Surrogate-model predictions

Formula; Functional; Remark; Result
MoTe2(001) [P2_1/m] deposited on GeS(100) [Pnma]; estimated r²SCAN+rVV10; this method failed a lab check: work of separation; work of interfacial separation 0.3 J/m2
Hf2Ge(112) [I4/mcm] deposited on B6As(0001) [R-3m]; estimated r²SCAN+rVV10; this method failed a lab check: work of separation; work of interfacial separation 3.9 J/m2
La(111) on top of ZrO2(001) (baddeleyite type); estimated r²SCAN+rVV10; this method failed a lab check: a work of adhesion's change between two substrates; work of separation (WoS) 1.9 J/m2
AgMg(110) on top of sinoite-type Si2N2O(010); estimated r²SCAN+rVV10; this method failed its lab check; work of separation (WoS) 1.7 J/m2
YCu5(11-21) [P6/mmm] deposited on ErAs(100) [Fm-3m]; estimated r²SCAN+rVV10; -; work of interfacial separation 2 J/m2
Cu2SnTe3(010) [Imm2] deposited on TmMg(110) [Pm-3m]; estimated r²SCAN+rVV10; -; work of interfacial separation 1.9 J/m2
Cmcm CrB(010) on Im-3m K(100); estimated r²SCAN+rVV10; -; work of interfacial separation 1.2 J/m2
I4/m Zr5Te4(100) on P4/nmm PaAs2(001); estimated r²SCAN+rVV10; -; work of interfacial separation 0.5 J/m2